Neural-network predictions for known or invented materials (not calculations):

Task: estimate the ML-r²SCAN result for Sn8Ni9Co4Fe3 (Fmm2, #42).
Answer: formation energy from the elements -0.02 eV/atom

Task: estimate the ML-r²SCAN result for Ca2Zn4InGa3 (P-4m2).
Answer: shear modulus 33.8 GPa

Q: What does ML-HSE06 give for N on O's site in SrSi2O5 (C2/c) (remark: further charges may be stable)?
A: The acceptor level (0/1−) above Ev is 2.38 eV.

Task: estimate the ML-r2SCAN+rVV10 result for amorphous B30H19N32Si19 (2.801 g/cm3) (remark: a learned potential made the glass).
Answer: formation energy E_f -0.45 eV/atom

Task: estimate the ML-r²SCAN result for InPt3Rh4 (C2/m, #12).
Answer: ωp 4.13 eV

Task: estimate the ML-r2SCAN+rVV10 result for CuAu (101) bonded to Ti-terminated Ti3AlC2 (0001) (312 MAX structure) (remark: this method failed a lab check).
Answer: W_sep 4.18 J/m^2

Q: What does ML-r²SCAN give for Mo2Ni9Se (P4/mmm)?
A: The ωp is 3.09 eV.

Task: estimate the ML-r2SCAN+rVV10 result for amorphous Fe78Si22 oxide (remark: a learned potential made the glass).
Answer: formation energy E_f -2.31 eV/atom

Q: What does ML-r2SCAN with HSE06 band edges give for HfRh3/6H-SiC (0001) (remark: this method failed a lab check)?
A: The n-type Schottky barrier is 1.22 eV.

Q: What does ML-r²SCAN give for the (101) surface of ZnFe7 (I4/mmm, #139)?
A: The specific surface energy is 2.32 J/m^2.

Q: What does ML-r²SCAN give for Y2GaN3 (Cmc21, #36)?
A: The high-frequency dielectric constant ε∞ is 6.39.

Q: What does ML-r²SCAN give for the (01-2) surface of Bi2AsS2 (P-1, #2)?
A: The specific surface energy is 0.30 J/m^2.

Q: What does ML-RPBE give for the (010) surface of TaNb5C4 (C2/m)?
A: The RPBE ΔE_ads(*H) is -0.95 eV.

Task: estimate the ML-r²SCAN result for largely disordered TiZr in contact with a-HfO2 (remark: a learned potential made the glass).
Answer: unrelaxed work of separation 4.25 J/m^2

Q: What does ML-r2SCAN+rVV10 give for the rock-salt InTe (100)/half-Heusler VFeSb (110) interface (remark: this method failed a lab check)?
A: The W_sep is 1.62 J/m^2.

Q: What does ML-r2SCAN+rVV10 give for C10H20N6NiO8Se2 (P-1, #2)?
A: The conduction-band effective mass is 7.8 mₑ.

Q: What does ML-HSE06 + SOC give for In0.1875Ga0.8125As/AlP0.8125Sb0.1875 on GaAs(001) (remark: this method failed a lab check)?
A: The conduction band offset ΔEc (positive if lower in In0.1875Ga0.8125As) is -0.01 eV.

Task: estimate the ML-r²SCAN result for the (11-2) surface of C20H18OS (P21).
Answer: specific surface energy 0.04 J/m^2

Task: estimate the ML-r2SCANh result for MgBa4Ge11O16 (Pm, #6).
Answer: formation energy from the elements -1.90 eV/atom

Task: estimate the ML-r2SCAN+rVV10 with HSE06 band edges result for tetragonal AgIn5Se8 (001) on a cubic CrN (100) substrate.
Answer: valence band offset ΔEv (positive if lower in CrN) -0.62 eV

Task: estimate the ML-r2SCAN+rVV10 result for amorphous Hf91Al6Si3 oxide (remark: a learned potential made the glass).
Answer: mass density 9.03 g/cc

Task: estimate the ML-r²SCAN result for AsHo15O24 (C2, #5).
Answer: conduction-band effective mass 2.42 mₑ

Task: estimate the ML-r²SCAN result for Al7Ag8SbO16 (P1, #1).
Answer: incompressibility 96 GPa

Q: What does ML-r²SCAN give for MgZn3Ga3Fe12Cu4 (P2/m)?
A: The ωp is 4.58 eV.